Formula & Space group & System & Functional & Swap energy ΔE$_{swap}$ for two nearby atoms [eV] \\
\hline
Cs2BaTiS5 & P21 & Ti and S on each other's sites, charge: 0 & ML-r2SCAN+rVV10 & 4.77 \\
CoZr$_2$Si$_2$ & C2/m & Co and Si on each other's sites, charge: 0 & ML-DFT-r2SCAN & 2.19 \\
Y8SiTe3Se3 & R-3m & Si and Te on each other's sites, charge: 0 & ML-r2SCAN+rVV10 & 0.33 \\
ZnTe & P6$_3$/mmc & Zn and Te on each other's sites, charge: 0 & ML-DFT-r2SCAN & 3.26 \\
YWGe & P4/nmm & Y and W on each other's sites, charge: 0 & ML-DFT-r2SCAN & 3.07 \\
Co$_2$GeS$_4$ & I$\bar{4}$2m & Ge and Co on each other's sites, charge: 0 & ML-r2SCAN+rVV10 & 1.95 \\
GaCuMg$_3$ & C2/m & Ga and Cu on each other's sites, charge: 0 & ML-DFT-r2SCAN & 0.16 \\
cubic ScF$_3$ & - & F and Sc on each other's sites, charge: 0 & ML-DFT-r2SCAN & 8.75 \\
HfPt3 & P63/mmc & Pt and Hf on each other's sites, charge: 0 & ML-DFT-r2SCAN & 3.96 \\
Bi$_3$Yb & Pm$\bar{3}$m & Bi and Yb on each other's sites, charge: 0 & ML-DFT-r2SCAN & 2.21 \\
K3TaO4 & C2/c & K and Ta on each other's sites, charge: 0 & ML-DFT-r2SCAN & 3.76 \\
CdLi$_2$Br$_4$ & Pnma & Li and Cd on each other's sites, charge: 0 & ML-DFT-r2SCAN & 0.49 \\